crystal	symmetry	case	theory	remark	E_vac − E_VBM [eV]
BaZrSn₂O₇(100)	C2, #5	from the bulk band edges	ML-HSE06 hybrid DFT	-	7.74
TlNdP₂S₇(101̄)	P2₁/c, #14	from the bulk band edges	ML-r2SCAN+rVV10	4f levels left out	6.15
Gd₂S₃(010)	Pnma, #62	from the bulk band edges	ML-HSE06 hybrid DFT	-	5.59
BaNb₂O₆(110)	Pbam, #55	from the bulk band edges	ML-r2SCAN meta-GGA	-	5.30
NaLiI₂O₆(0001)	P3̄m1, #164	from the bulk band edges	ML-HSE06 hybrid DFT	-	6.64
GdVO4	I41/a	(101) surface, from the bulk band edges	ML-HSE06 hybrid DFT	-	6.80
Cd3H21C20I2N21	P21/c	(001) surface, from the bulk band edges	ML-r2SCAN meta-GGA	-	6.43
BeAl₂SnN₄(101)	I4̄2m, #121	from the bulk band edges	ML-r2SCAN meta-GGA	-	6.10
NaSb5Te8	Pmn21	(100) surface, from the bulk band edges	ML-HSE06 hybrid DFT	-	4.88
Li₃Ge₃BiSb₂Se₉(110)	Pmn2₁, #31	from the bulk band edges	ML-HSE06 hybrid DFT	-	5.23
Hg2P3Cl	C2/c	(11-1) surface, from the bulk band edges	ML-HSE06 hybrid DFT	-	6.05
ZrSiO₄(101)	I4₁/a, #88	from the bulk band edges	ML-r2SCAN meta-GGA	-	6.91
Hf₂O(PO₄)₂(101̄)	C2/m, #12	from the bulk band edges	ML-r2SCAN meta-GGA	-	7.49
Sb2Se2S	R-3m	(01-111) surface, from the bulk band edges	ML-HSE06 hybrid DFT	-	4.74
CaMg₂As₂(101̄1)	P3̄m1, #164	from the bulk band edges	ML-HSE06 hybrid DFT	-	4.01
BaMnF₆(010)	C2/m, #12	from the bulk band edges	ML-r2SCAN+U	-	9.23